Learned estimates of DFT results for possibly hypothetical materials (not simulated directly):

compound; symmetry; system; functional; surface energy [J/m2]
Y4Ba3O9; P-1, triclinic; (110) face; ML-r²SCAN; 0.89